Learned estimates of DFT results (not first-principles results)

Compound, Symmetry, System, Method, Remark, Result
Mo5Si3 on top of InAlAs2(110), -, -, ML-r²SCAN, -, interface energy 1.6 J/m²
bilayer InSBr, -, -, ML-r²SCAN+rVV10, this method failed a lab check, work of separation 0.20 J/m²
Na3Li2Cu3Ti4O12, "P-62m, No. 189", -, "ML-HSE06, on the structure from r²SCAN+U", -, electronic permittivity 4.5
SrHg5, P6/mmm, (30-31) surface, ML-r²SCAN, -, work function 3.6 eV
Sr2YNpO6, P21/c, interstitial O, ML-r²SCAN with HSE06 band edges, further charges may be stable, transition level above valence band (0/-1) 1.6 eV
Hg2SbCl, "I-42d, No. 122", (101) facet, ML-r²SCAN+rVV10, -, ionization potential 5.4 eV
"KNbO3/SrxCa1−xZrO3 (x = 0.5), coherently strained to (001)-oriented SrTiO3", -, -, an ML model of a dielectric-dependent hybrid+SOC, this method failed a lab check, hole barrier from the first layer into the second 0.3 eV
GaCuGeMo2As2Se5, Cc, -, ML-r²SCAN and r²SCAN+rVV10, -, static dielectric constant 15
BaLaAlO4 (barium lanthanum aluminum oxide), "I-42d, No. 122", 300 K, ML-r²SCAN, -, isotopically pure lattice thermal conductivity 2.6 W/(m K)
intermetallic Pd2Zn, "Pnma, No. 62", (010) facet, ML-r²SCAN, -, surface energy 1.6 J/m2
Ti3Pd5 on top of Ga2AsP(110), -, -, ML-r²SCAN, -, interface energy 0.3 J/m²
CaLa2Ni14Ru7Rh9, P4/mmm, -, ML-r²SCAN, -, estimated band gap 0.0 eV
La8PtTa6MoO32, "P1, No. 1", "Mo(i), under the most favorable growth conditions for the defect", ML-r²SCAN with HSE06 band edges, further charges may be stable, formation energy with Fermi level in mid gap 2.1 eV
Ga12BiAs11 (gallium bismuth arsenide), "P3m1, No. 156", Si(As), ML-HSE06, further charges may be stable, transition level above valence band (0/-1) 0.0 eV
HgGaInTe4, P4/nbm, "Ga vacancy, in the growth that favours it most", ML-r²SCAN+rVV10 with HSE06 band edges, further charges may be stable, formation energy with Fermi level in mid gap 1.5 eV
glassy Si0.56Sr0.4Al0.04O1.58, -, -, ML-r²SCAN with HSE06's shift, a learned potential made the glass; this method failed a lab check, estimated Tauc gap 6.1 eV
NiNb2, Immm, (110) surface, "ML-BEEF-vdW, on RPBE's structures", -, adsorption energy of H by BEEF-vdW -0.8 eV
"glassy aluminum silicon oxynitride (Si/(Al+Si) = 0.38, N/(N+O) = 0.35)", -, -, ML-r²SCAN, a learned potential made the glass, formation energy -2.3 eV/atom
BaHf0.75Ti0.25O3/AgTaO3 on SrGeO3(001), -, -, an ML model of a dielectric-dependent hybrid+SOC, this method failed a lab check, hole barrier from the first layer into the second -0.7 eV
Ba2VFeO6 (barium vanadium iron oxide), "Fm-3m, No. 225", -, ML-r²SCAN+rVV10, -, bulk modulus 170 GPa
glassy hafnium oxynitride (N/(N+O) = 0.53), -, -, ML-r²SCAN+rVV10, a learned potential made the glass, Young's modulus 167 GPa
SeS2 (selenium disulfide), "R-3m, No. 166", (0001) facet, ML-r²SCAN+D4, -, ionization potential 6.0 eV
CaPt4P6 (calcium platinum phosphide), "R-3, No. 148", "Li(Ca), under the most favorable growth conditions for the defect", ML-r²SCAN with HSE06 band edges, further charges may be stable, formation energy with Fermi level in mid gap 0.3 eV
glassy Sn0.55In0.3Al0.15O1.775, -, -, ML-r²SCAN+rVV10, a learned potential made the glass, Young's modulus 126 GPa
Ba5La2V2Cu4Si2O21, "P-1, No. 2", -, ML-HSE06, -, estimated band gap 3.5 eV
MgNi3B (magnesium nickel boride), "Cm, No. 8", -, ML-r²SCAN, -, formation energy -0.2 eV/atom
LaPt2 on top of O-terminated diamond(001), -, -, ML-r²SCAN with HSE06 band edges, this method failed a lab check, electron barrier 4.1 eV
K6AgPd3Br6Cl7, "Pnma, No. 62", -, ML-r²SCAN+rVV10, -, formation energy -1.4 eV/atom
glassy Si0.67Zn0.33O1.67, -, -, ML-r²SCAN+rVV10, a learned potential made the glass, density 3.0 g/cm³
"β-(AlxIn1−x)2O3 (x = 0.75)/β-AlInxGa1−xO3 (x = 0.5), coherently strained to (001)-oriented β-AlIn0.5Ga0.5O3", -, -, an ML model of a dielectric-dependent hybrid+SOC, this method failed a lab check, electron barrier from the first layer into the second -0.7 eV
parkerite-type Rh3Bi2S2, -, (001) facet, ML-r²SCAN, -, surface energy 0.3 J/m2
amorphous Si29Ge21Te50, -, -, ML-r²SCAN with HSE06's shift, a learned potential made the glass; this method failed a lab check, estimated Tauc gap 0.8 eV